Approximate values: calculated results with some random noise added.

Entry for C migration by the interstitial mechanism in NiSi (Pnma, orthorhombic): approximate DFT (r2SCAN) migration barrier (along [1 0 0]) = 0.22 eV.
Modelling In$_\text{i}$ migration in ordered ferroelectric Hf$_{0.5}$Zr$_{0.5}$O$_{2}$ (Pc, no. 7, 3+ charge state) (remark: r2SCAN's barrier changed by +0.40 eV from the smaller supercell to the larger, so it may not be converged in the cell's size) with approximate hybrid DFT (HSE06), one finds that the migration barrier (along [1 0 0]) is 1.7 eV.
If you need the migration barrier (in all three dimensions) for the hafnium–vacancy pair moving on the aluminum sublattice in wurtzite aluminum nitride (P6$_{3}$mc, no. 186, 2- charge state), approximate DFT (r2SCAN) gives about 2.4 eV.
For the oxygen–vacancy pair moving on the nitrogen sublattice in wurtzite gallium(III) nitride (P6$_{3}$mc, no. 186, 2+ charge state) (remark: The guest and the vacancy have formal charges of one sign, so they may repel, and be kept together only by the definition), the approximate DFT (r2SCAN) migration barrier (within the (0 0 1) plane) is about 4.35 eV.
For the sulfur–vacancy pair moving on the oxygen sublattice in rock-salt magnesia (Fm$\bar{3}$m, no. 225, 2+ charge state), the approximate hybrid DFT (HSE06) migration barrier (in all three dimensions) is 3.01 eV.
In this work, the migration barrier (along [0 0 1]) for Ta$_\text{i}$ migration in polar orthorhombic hafnia (Pca2$_{1}$, no. 29, 2+ charge state, unpaired electrons: 1) (remark: r2SCAN's barrier changed by +0.33 eV from the smaller supercell to the larger, so it may not be converged in the cell's size) at the approximate hybrid DFT (HSE06) level is 2.58 eV.
Q: What is the approximate DFT (r2SCAN) migration barrier (in all three dimensions) for Cr$_\text{i}$ migration in zinc-blende boron arsenide (F$\bar{4}$3m, no. 216, 1+ charge state, unpaired electrons: 5)? A: about 2.0 eV.
With the approximate DFT (r2SCAN) functional, the migration barrier (within the (0 0 1) plane) for Mo$_\text{i}$ migration in wurtzite gallium(III) nitride (P6$_{3}$mc, no. 186, 3+ charge state, unpaired electrons: 3) (remark: If the spin changes on the way, to 1 unpaired electrons, the barrier in r2SCAN could be as low as 1.70 eV; If the spin changes on the way, to 1 unpaired electrons, the barrier in HSE06 could be as low as 1.93 eV) works out to about 1.5 eV.
